At the ML-r²SCAN+rVV10 level, non-crystalline 51.5HfO2–22.7Nb2O5–25.8ZrO2 (mol%) (remark: a learned potential made the glass) shows a Young's modulus of elasticity of 116 GPa.
According to ML-r²SCAN+rVV10, amorphous Si42Sr38Zr20 oxynitride with 46% N (remark: a learned potential made the glass) has an energy of formation of -2.37 eV atom⁻¹.